Estimated by a model fitted to DFT

Al(111) on top of NbSi2(11−21) | ML-predicted r2SCAN+rVV10 (remark: this method has passed no lab check, and failed one on pairs that react) | W_sep: 2.69 J m⁻²
P4/mmm MnPt(110) on top of P4_2/mnm Ti2N(110) | ML-predicted r2SCAN+rVV10 | W_sep: 4.09 J m⁻²
R-3m RbTmO2(10-14) on top of F-43m InAs(110) | ML-predicted r2SCAN+rVV10 | W_sep: 0.51 J m⁻²
Fd-3m LaNi2(111) on Pnma PdGe(101) | ML-predicted r2SCAN+rVV10 | W_sep: 2.64 J m⁻²
Immm V3B4(110) on top of Pm-3m MgPd(111) | ML-predicted r2SCAN+rVV10 | W_sep: 3.06 J m⁻²
Pm-3m TbHg(100) on top of P-6m2 TaN(10-10) | ML-predicted r2SCAN+rVV10 | W_sep: 2.94 J m⁻²
P6/mmm TiB2(0001) on top of Fm-3m TiC(100) | ML-predicted r2SCAN+rVV10 | W_sep: 4.76 J m⁻²
P6_3/mmc WB2(0001) on top of Im-3m Cs(110) | ML-predicted r2SCAN+rVV10 | W_sep: 1.19 J m⁻²